Machine-learning estimates, not calculations

Formula & Symmetry & Case & Functional & Remark & Result \\
\hline
beta-gallium oxide & C2/m, no. 12 & copper–lithium complex (Cu(i)–Li(i)) & ML-predicted HSE06 & - & complex binding energy (EF at midgap, energy cost of separating the pair) -0.11 eV \\
α-Al2O3 & R-3c & Fe on Al's site next to Te on O's site & surrogate HSE06 & - & complex binding energy (Fe(Al)⁻¹ + Te(O)⁰ -> (Fe(Al)-Te(O))⁻¹, energy cost of separating the pair) 0.7 eV \\
monoclinic hafnium oxide & P21/c, no. 14 & scandium–tantalum complex (Sc(Hf)–Ta(Hf)) & surrogate HSE06 & - & complex binding energy (Sc(Hf)⁰ + Ta(Hf)⁺¹ -> (Sc(Hf)-Ta(Hf))⁺¹, energy cost of separating the pair) 0.07 eV \\
Cu2O & Pn-3m & vacancy of Cu next to interstitial Co & ML-estimated HSE06 & - & complex binding energy (V(Cu)⁻¹ + Co(i)⁺² -> (V(Cu)-Co(i))⁺¹, energy cost of separating the pair) 2.82 eV \\
IGZO & P2/m, no. 10 & aluminum–rhenium complex (Al(Ga)–Re(In)), an ordered alloy & ML-predicted HSE06 & - & complex binding energy (neutral defects, energy cost of separating the pair) -0.03 eV \\
A-type lanthanum oxide & - & fluorine–antimony complex (F(O)–Sb(La)) & ML-estimated HSE06 & - & complex binding energy (EF at the CBM, energy cost of separating the pair) 0.93 eV \\
HfZrO4 & Pc & S on O's site next to interstitial Cu, an ordered alloy & ML-HSE06 & shallow levels aren't counted & (+4/+6) thermodynamic transition level above the valence band edge 1.16 eV \\
diamond-cubic silicon & - & migration of the zirconium interstitial, q = +2 & ML-predicted HSE06 & - & migration barrier 1.97 eV \\